To the reader: each result here is what a machine-learned model estimates the named functional would give, not a calculation or measurement. Some random noise has been added.

The relaxed work of separation obtained with ML-predicted r2SCAN for Pd(111)/delafossite-type PtCoO2(01-12) with 12.6 atoms of O per square nanometre between film and substrate (remark: not checked against measurements) is 1.4 J/m².
Note on a single Se3SV defect in silicon (remark: all defects neutral): overall binding energy with ML-predicted HSE06 is 10.45 eV.
For the stepwise interstitial binding energy of N at an interstitial site held at a vacancy with four B on neighbouring lattice sites in Ge (remark: all defects neutral), ML-predicted HSE06 yields about 4.1 eV.
The value we adopt for the ML-predicted HSE06 trapping energy (energy released when the neutral cluster binds one more neutral interstitial) of the defect in Si (Fd-3m) made by adding an extra Pt atom between lattice sites to a cluster of two In substituted next to a vacancy is 3.46 eV.
System: the nearest-neighbour configuration of Ti substituting for Y and a single Bi atom replacing Y in Y2O3 (Ia-3); functional: ML-predicted HSE06; defect binding energy (pair and separate parts all uncharged, positive means bound): 1.23 eV.
